Values estimated by a neural network for possibly hypothetical materials.

We ran ML-r²SCAN on Sr and Y on each other's sites in YSr in Pm-3m (charge: 0) and found that its antisite pair formation energy (nearby sites) is 0.38 eV.
When a single Te ↔ Cd site swap in Mg₄CdTe₅ in Cm (charge: 0) is calculated with ML-r²SCAN+rVV10, the antisite pair formation energy (nearby sites) is 4.00 eV.
We ran ML-r²SCAN on a single Hg ↔ Sn site swap in YbHgSn in P6₃mc (charge: 0) and found that its antisite pair formation energy (nearby sites) is 0.48 eV.
When a single Cu ↔ Ti site swap in Ti₃CuN in Pm3̄m (charge: 0) is calculated with ML-r²SCAN, the antisite pair formation energy (nearby sites) is 2.59 eV.
We ran ML-r²SCAN on a single Al ↔ Sc site swap in Sc₃Al₁₆B₂C₁₂ in I4̄m2 (charge: 0) and found that its antisite pair formation energy (nearby sites) is 1.78 eV.
When a single W ↔ Zn site swap in monoclinic zinc tungsten oxide (charge: 0) is calculated with ML-r²SCAN, the antisite pair formation energy (nearby sites) is 3.58 eV.
When Cu and N on each other's sites in C14H18CuN4O14 in P-1 (charge: 0) is calculated with ML-r²SCAN, the antisite pair formation energy (nearby sites) is 2.71 eV.
We ran ML-r²SCAN on a single Sb ↔ Zn site swap in Zr₅ZnSb₃ in P6₃/mcm (charge: 0) and found that its antisite pair formation energy (nearby sites) is 1.73 eV.
We ran ML-r²SCAN on a single Tb ↔ Cr site swap in KTbCr₂O₈ in P2₁2₁2₁ (charge: 0) and found that its antisite pair formation energy (nearby sites) is 4.49 eV.
When a single Fe ↔ Sr site swap in Sr₂Fe₂O₇ in P4̄m2 (charge: 0) is calculated with ML-r²SCAN, the antisite pair formation energy (nearby sites) is 4.08 eV.
When a single Hf ↔ Zr site swap in Hf₃ZrO₈ in I4̄2m (charge: 0) is calculated with ML-r²SCAN, the antisite pair formation energy (nearby sites) is 0.07 eV.
We ran ML-r²SCAN+rVV10 on a single Al ↔ Ru site swap in RuAlC in Cmcm (charge: 0) and found that its antisite pair formation energy (nearby sites) is 2.10 eV.
We ran ML-r²SCAN on a single Ge ↔ Cu site swap in Cu₅Ge₃ in P6₃/mcm (charge: 0) and found that its antisite pair formation energy (nearby sites) is 0.89 eV.
We ran ML-r²SCAN on a single Zn ↔ Ir site swap in IrZn₃ in Pm3̄m (charge: 0) and found that its antisite pair formation energy (nearby sites) is 0.89 eV.
When a single Al ↔ Mo site swap in AlMo₄O₈ in F4̄3m (charge: 0) is calculated with ML-r²SCAN, the antisite pair formation energy (nearby sites) is 1.99 eV.
When a single Ca ↔ Ti site swap in Ca₂TiO₄ in Pnma (charge: 0) is calculated with ML-r²SCAN, the antisite pair formation energy (nearby sites) is 3.02 eV.
When a single H ↔ Mn site swap in C₁₅H₉BrMnN₃O₃ in P1̄ (charge: 0) is calculated with ML-r²SCAN, the antisite pair formation energy (nearby sites) is 1.67 eV.
We ran ML-r²SCAN on Ga and Sn on each other's sites in Y5Ga2Sn in I4/mcm (charge: 0) and found that its antisite pair formation energy (nearby sites) is 0.47 eV.
We ran ML-r²SCAN on a single Sc ↔ Mg site swap in Sc₂MgBi in P4/mmm (charge: 0) and found that its antisite pair formation energy (nearby sites) is 0.53 eV.
We ran ML-r²SCAN on Au and Zn on each other's sites in ZnAu2F8 in P21/c (charge: 0) and found that its antisite pair formation energy (nearby sites) is 1.98 eV.
We ran ML-r²SCAN on a single Sn ↔ Sc site swap in Ag₂ScSn in Fm3̄m (charge: 0) and found that its antisite pair formation energy (nearby sites) is 1.45 eV.
When a single Ga ↔ Nb site swap in lacunar spinel GaNb₄S₈ (charge: 0) is calculated with ML-r²SCAN, the antisite pair formation energy (nearby sites) is 2.60 eV.
When a single Co ↔ Mn site swap in Co₂MnGa in Fm3̄m (charge: 0) is calculated with ML-r²SCAN, the antisite pair formation energy (nearby sites) is -0.04 eV.
We ran ML-r²SCAN on a single Ge ↔ Ti site swap in TiGe in Pnma (charge: 0) and found that its antisite pair formation energy (nearby sites) is 4.18 eV.